Surrogate-model predictions

fluorite CeO2, one Ti atom in place of a host Ce atom as a nearest neighbour of the Ga_Ce substitutional defect; ML-HSE06 (remark: shallow levels aren't counted); (+2/+1) level measured from the valence band maximum 0.61 eV
alpha-Al2O3 (space group R-3c), O self-interstitial adjacent to an interstitial vanadium atom; ML-predicted DFT-HSE06; binding energy (positive if they attract) (O_i(-2) + vanadium_i(+2) → O_i–vanadium_i(0)) 2.88 eV
4H-SiC (space group P63mc), Ca on the Si sublattice and the F interstitial side by side; surrogate HSE06 (remark: shallow levels aren't counted); location of ε(0/-1) above the valence band edge 1.29 eV
hexagonal La2O3, C on La's site next to a vacancy of O; ML-predicted HSE06 (remark: shallow levels aren't counted); transition level above valence band (+3/+1) 3.73 eV
β-Ga2O3, Li substituting for Ga as a nearest neighbour of the Mo_Ga substitutional defect; ML-estimated HSE06; binding energy (positive if they attract) (between neutral defects) 4.15 eV
3C-GaP, complex of Sn on the Ga site and a vacant Ga site; estimated HSE06 (remark: shallow levels aren't counted); (+1/0) level measured from the valence band maximum 0.14 eV
hexagonal BN, extra Mn atom between lattice sites next to the Zn_B substitutional defect; ML-HSE06; energy released by the reaction Zn_B(-1) + Mn_i(+2) → Zn_B–Mn_i(+1) 3.24 eV
monoclinic ZrO2, W in place of one Zr atom next to a Cu interstitial; ML-HSE06 (remark: shallow levels aren't counted); thermodynamic +4/+3 level above the valence band 1.79 eV